{"formula": "MgNb2O6(100) (Pbcn) deposited on MnF2(100) (P4_2/mnm)", "xc": "ML-r2SCAN+rVV10 with HSE06 band edges", "valence-band edge of MgNb2O6 above that of MnF2 [eV]": -0.77}
{"formula": "TlBr(110) (Pm-3m) deposited on InGaP2(100) (P-4m2) [zincblende (110)]", "xc": "ML-r2SCAN+rVV10 with HSE06 band edges", "valence-band edge of TlBr above that of InGaP2 [eV]": -1.23}
{"formula": "Ge(110) (Fd-3m) deposited on Cu2CdSiTe4(001) (I-42m), fit 2", "xc": "ML-r2SCAN+rVV10 with HSE06 band edges", "valence-band edge of Ge above that of Cu2CdSiTe4 [eV]": 0.42}
{"formula": "Ba2ZnN2(001) (I4/mmm) deposited on KLaS2(0001) (R-3m)", "xc": "ML-r2SCAN+rVV10 with HSE06 band edges", "valence-band edge of Ba2ZnN2 above that of KLaS2 [eV]": 2.36}
{"formula": "F-43m InAs(110) on Fm-3m CaF2(111), fit 3", "xc": "ML-r2SCAN+rVV10 with HSE06 band edges", "valence-band edge of InAs above that of CaF2 [eV]": 5.24}
{"formula": "Ibam SiS2(010) on I4/mcm SrS2(112), fit 2", "xc": "ML-r2SCAN+rVV10 with HSE06 band edges", "valence-band edge of SiS2 above that of SrS2 [eV]": -2.70}
{"formula": "BAs(110) (F-43m) deposited on LaOF(100) (P4/nmm)", "xc": "ML-r2SCAN+rVV10 with HSE06 band edges", "valence-band edge of BAs above that of LaOF [eV]": 0.79}
{"formula": "HfPdSn(110) (F-43m) deposited on Y2MoO6(010) (C2/c), fit 2", "xc": "ML-r2SCAN+rVV10 with HSE06 band edges", "valence-band edge of HfPdSn above that of Y2MoO6 [eV]": 2.83}
{"formula": "KMgF3(110) (Pm-3m) deposited on CaMg2Bi2(0001) (P-3m1)", "xc": "ML-r2SCAN+rVV10 with HSE06 band edges", "valence-band edge of KMgF3 above that of CaMg2Bi2 [eV]": -7.25}
{"formula": "I-42d AgInSe2(101) on Fm-3m BaF2(111)", "xc": "ML-r2SCAN+rVV10 with HSE06 band edges", "valence-band edge of AgInSe2 above that of BaF2 [eV]": 4.10}
{"formula": "C2/c NdNbO4(22-1) on P63/mmc Zr2N2S(0001)", "xc": "ML-r2SCAN+rVV10 with HSE06 band edges", "remark": "4f levels left out", "valence-band edge of NdNbO4 above that of Zr2N2S [eV]": -2.29}
{"formula": "SrSb2O6(10-12) (P-31m) deposited on CuBSe2(101) (I-42d)", "xc": "ML-r2SCAN+rVV10 with HSE06 band edges", "valence-band edge of SrSb2O6 above that of CuBSe2 [eV]": -3.50}
{"formula": "Pb2ZrTiO6(110) (I4mm) [perovskite (100)] deposited on BiF3(100) (Pnma)", "xc": "ML-r2SCAN+rVV10 with HSE06 band edges", "valence-band edge of Pb2ZrTiO6 above that of BiF3 [eV]": 2.23}
{"formula": "Pnma SrSnO3(001) on R-3m RbHoO2(0001), fit 2", "xc": "ML-r2SCAN+rVV10 with HSE06 band edges", "remark": "4f levels left out", "valence-band edge of SrSnO3 above that of RbHoO2 [eV]": -2.92}
{"formula": "PbS(110) (Fm-3m) deposited on MoSe2(0001) (P6_3/mmc), fit 2", "xc": "ML-r2SCAN+rVV10 with HSE06 band edges", "valence-band edge of PbS above that of MoSe2 [eV]": 0.67}
{"formula": "KCl(110) (Fm-3m) deposited on Y3Al5O12(110) (Ia-3d)", "xc": "ML-r2SCAN+rVV10 with HSE06 band edges", "valence-band edge of KCl above that of Y3Al5O12 [eV]": -0.68}
{"formula": "Cs2PtC2(10-10) (P-3m1) deposited on Li2O(111) (Fm-3m)", "xc": "ML-r2SCAN+rVV10 with HSE06 band edges", "valence-band edge of Cs2PtC2 above that of Li2O [eV]": 2.50}
{"formula": "R-3m RbHoSe2(10-11) on P42/nmc ZrO2(100)", "xc": "ML-r2SCAN+rVV10 with HSE06 band edges", "remark": "4f levels left out", "valence-band edge of RbHoSe2 above that of ZrO2 [eV]": 2.08}
{"formula": "Si2N2O(100) (Cmc2_1) deposited on CdCl2(0001) (R-3m)", "xc": "ML-r2SCAN+rVV10 with HSE06 band edges", "valence-band edge of Si2N2O above that of CdCl2 [eV]": -1.24}
{"formula": "AlAs(110) (F-43m) deposited on Cu3TaS4(110) (P-43m)", "xc": "ML-r2SCAN+rVV10 with HSE06 band edges", "valence-band edge of AlAs above that of Cu3TaS4 [eV]": 0.54}
{"formula": "AlGaN2(100) (Pmc2_1) [wurtzite (11-20)] deposited on Sn2S3(001) (Pnma)", "xc": "ML-r2SCAN+rVV10 with HSE06 band edges", "valence-band edge of AlGaN2 above that of Sn2S3 [eV]": -1.44}
{"formula": "AlGa3N4(010) (Cm) [wurtzite (11-20)] deposited on CdP2(100) (Pna2_1)", "xc": "ML-r2SCAN+rVV10 with HSE06 band edges", "valence-band edge of AlGa3N4 above that of CdP2 [eV]": -1.20}
{"formula": "ZnS(110) (F-43m) deposited on MoTe2(0001) (P6_3/mmc)", "xc": "ML-r2SCAN+rVV10 with HSE06 band edges", "valence-band edge of ZnS above that of MoTe2 [eV]": -1.56}
{"formula": "Immm Na2PtO2(001) on R3c LiNbO3(11-20)", "xc": "ML-r2SCAN+rVV10 with HSE06 band edges", "valence-band edge of Na2PtO2 above that of LiNbO3 [eV]": 3.21}